ML-HSE06 hybrid DFT gives In2TePb3O9 (space group R-3c) an estimated band gap E_g of 3.6 eV. ML-r2SCAN meta-GGA gives DyBiTe₃ (space group #62) an ion-clamped dielectric constant (r²SCAN) of 13. ML-r²SCAN+U gives SrMnScO₆ (space group #149) a shear modulus of elasticity of 41 GPa. ML-r2SCAN meta-GGA gives Zr7MnFe14CoNi (space group P3m1) a compression modulus of 140 GPa. ML-HSE06 hybrid DFT predicts that Zn on Sn's site in Al4SnO7 (space group Pmn21) (remark: further charges may be stable) has a (-/0) acceptor level above the valence band of 4.3 eV. ML-r2SCAN meta-GGA gives Pt₃Zn deposited on c-BN(001) an interfacial energy σ of 4.3 J/m^2. ML-r2SCAN meta-GGA predicts that a neutral Mg vacancy (VMg) in Mg₂As₂Te (space group #17) (Mg-rich) has a formation energy of 3.4 eV. ML-r2SCAN meta-GGA gives Zr₂Rh₆P (space group #225) a shear modulus of elasticity of 81 GPa. ML-r²SCAN on a learned potential's paths gives interstitial vanadium diffusion in V₃Ir (space group #223) (path: the easiest) a migration energy barrier of 0.4 eV. ML-r²SCAN with HSE06 band edges predicts that a Te vacancy (VTe) in Be₂Te₃O₈ (space group #15) (in the growth limit that most favours this defect) (remark: further charges may be stable) has a formation energy ΔE_f with the Fermi level at the center of the bandgap of 3.4 eV. ML-r2SCAN meta-GGA predicts that Ba₂Bi₂AsPO₁₀ (space group #7) (calculated at 300 K) has an isotopically pure lattice thermal conductivity of 0.9 W/(m K). ML-r2SCAN meta-GGA predicts that Ag₂Cu₃Zn₄ (space group #12) has a compression modulus of 123 GPa. ML-DD-r²SCANH with spin-orbit coupling gives Zn₄In₂As₃Br₅ (space group #25) an estimated band gap E_g of 2.0 eV. ML-r²SCAN with HSE06 band edges predicts that Sc₃In deposited on ZnSe(001) (remark: this method failed a lab check) has an electron barrier height of 0.6 eV. ML-r²SCAN+rVV10 with HSE06 band edges gives Pb(001) on top of fluorite-structured SrF₂(111) an electron barrier height of 3.5 eV. ML-r²SCAN with HSE06 band edges gives Si vacancy in BaMgSi (space group Pnma) (remark: further charges may be stable) a (0/+) donor level above the valence band of 0.3 eV. ML-r2SCAN meta-GGA predicts that Mg3Ti3ZnInGa12 (space group Cm) has a shear modulus of elasticity of 47 GPa. ML-r²SCAN with HSE06's shift gives amorphous Si66La34 oxide (remark: a learned potential made the glass; this method failed a lab check) an estimated optical band gap E_g from the Tauc plot of 6.5 eV. ML-DD-RSH-CAM gives Sc on Sr's site in Sr5Ga6O14 (space group P21/c) (remark: further charges may be stable) a (0/+) donor level above the valence band of 6.0 eV. ML-DFT (PBEsol) gives the (01-12) surface of ZrTaN (space group P3m1) an E_surf of 2.5 J/m^2. ML-r²SCAN+rVV10 predicts that Ba₃GaSb₃ (space group #62) has a CBM effective mass of 0.4 m₀. ML-r2SCAN meta-GGA predicts that Ti₃NbZn₄ (space group #47) has a compression modulus of 127 GPa. ML-r²SCAN+rVV10 with HSE06 band edges gives Fm-3m Li2S(110) on P-4m2 Ga2AsP(112) [zincblende (110)] a band offset VBM(Li₂S) − VBM(Ga₂AsP) of -2.2 eV. ML-r2SCAN meta-GGA gives LaCu₆Ag₆ (space group #71) an estimated band gap E_g of 0.0 eV. ML-r²SCAN+rVV10 gives face-centered cubic Au(110)/tetragonal Hf₂Ge(211) (remark: this method failed a lab check) a work per unit area to separate the interface into two free surfaces of 3.4 J/m^2. an ML model of a dielectric-dependent hybrid + SOC predicts that the AgSbO₃/CaTiO₃ interface, coherently strained to (001)-oriented SrTiO₃ (remark: this method failed a lab check) has a band offset CBM(CaTiO₃) − CBM(AgSbO₃) of 2.4 eV. ML-r2SCAN meta-GGA predicts that the Ge impurity in W at T = 550 K has a free energy of grain boundary segregation of -1.5 eV. ML-r²SCAN with hybrid band edges predicts that an a-Ga₀.₆Sr₀.₄O₁.₃ gate dielectric on 4H-SiC (remark: a learned potential made the glass; this method failed a lab check) has a band offset CBM(Ga₀.₆Sr₀.₄O₁.₃) − CBM(4H-SiC) of -0.4 eV. ML-DD-RSH-CAM gives F on O's site in Y2Hf2O5Te2 (space group I4/mmm) (remark: further charges may be stable) a (-/0) acceptor level above the valence band of 2.3 eV. ML-r²SCAN+rVV10 predicts that Zn3Ga5Cu2Ni3Ag2 (space group Cmm2) has a compression modulus of 129 GPa. ML-r2SCAN meta-GGA predicts that Sr₃LaMg₁₈Al₈Rh₆ (space group #123) has an estimated band gap E_g of 0.0 eV. ML-r²SCAN+rVV10 gives ordered MgTe₀.₂Se₀.₈ (space group #139) a shear modulus of elasticity of 44 GPa.